Formula	Symmetry	Case	Method	Remark	Result
BaSr2Si21Sb30	No. 1	strontium monovacancy, under the most favorable growth conditions for the defect	ML-r2SCAN with HSE06 band edges	further charges may be stable	formation energy for EF in the middle of the band gap 1.21 eV
Al2Te2S	No. 20	zinc atom occupying an aluminum lattice site	an ML model of the study of a defect (r2SCAN+rVV10, against HSE06's band edges, with one trapped carrier's self-interaction removed)	further charges may be stable	ΔHf of the defect at EF = E_VBM + Eg/2 in its most favorable growth limit 0.33 eV
CdBe2Se3	No. 36	beryllium monovacancy, under the most favorable growth conditions for the defect	ML-r2SCAN+rVV10 with HSE06 band edges	further charges may be stable	formation energy for EF in the middle of the band gap 0.50 eV
SrMg5O6	No. 12	oxygen self-interstitial, under the most favorable growth conditions for the defect	ML-r2SCAN with HSE06 band edges	further charges may be stable	formation energy for EF in the middle of the band gap 1.70 eV
BiS2	No. 12	selenium atom occupying a sulfur lattice site, under the most favorable growth conditions for the defect	ML-r2SCAN+rVV10 with HSE06 band edges	further charges may be stable	formation energy for EF in the middle of the band gap 0.08 eV
Sr2InTaO6	No. 87	vanadium atom occupying a tantalum lattice site, under the most favorable growth conditions for the defect	ML-r2SCAN with HSE06 band edges	further charges may be stable	formation energy for EF in the middle of the band gap 0.74 eV
Sr3AsN	No. 62	ruthenium atom occupying a nitrogen lattice site	an ML model of the study of a defect (r2SCAN+rVV10, against HSE06's band edges)	further charges may be stable	ΔHf of the defect at EF = E_VBM + Eg/2 in its most favorable growth limit 2.86 eV
Ge3TeSe2	No. 156	magnesium atom occupying a tellurium lattice site, under the most favorable growth conditions for the defect	ML-r2SCAN+rVV10 with HSE06 band edges	further charges may be stable	formation energy for EF in the middle of the band gap 1.57 eV
SnGeS3	No. 14	nickel atom occupying a tin lattice site, under the most favorable growth conditions for the defect	ML-r2SCAN+rVV10 with HSE06 band edges	further charges may be stable	formation energy for EF in the middle of the band gap 0.99 eV
perovskite YScO3	-	cobalt atom occupying a scandium lattice site, under the most favorable growth conditions for the defect	ML-r2SCAN with HSE06 band edges	further charges may be stable	formation energy for EF in the middle of the band gap 0.26 eV
Zn2Si5O12	C2	Al on Si's site, in the growth that favours it most	ML-r2SCAN with HSE06 band edges	further charges may be stable	formation energy for EF in the middle of the band gap 0.69 eV
bct-BN	-	oxygen atom occupying a nitrogen lattice site, under the most favorable growth conditions for the defect	ML-r2SCAN with HSE06 band edges	further charges may be stable	formation energy for EF in the middle of the band gap 1.11 eV